Surrogate-model predictions

Crystal & Method & Remark & Work of separation W_sep [J m-2] \\
\hline
cubic ScAl3(100) on AuCu3-type TmIn3(100) & estimated r2SCAN+rVV10 & - & 1.97 \\
orthorhombic RuB2(100) on hexagonal Zn(0001) & estimated r2SCAN+rVV10 & - & 2.26 \\
Cu(001) on TaC(110) (rock salt structure) & estimated r2SCAN+rVV10 & this method has passed no lab check, and failed one on pairs that react & 3.67 \\
P63/mmc Ta2AlC(0001) on I4/mmm MoSi2(110) & estimated r2SCAN+rVV10 & - & 5.04 \\